Estimates for ideal, clean interfaces

{"compound": "cubic NbO(100)/cubic BP(110) interface", "method": "estimated r2SCAN+rVV10", "remark": "this method failed a lab check: work of separation", "work of separation [J m⁻²]": 2.88}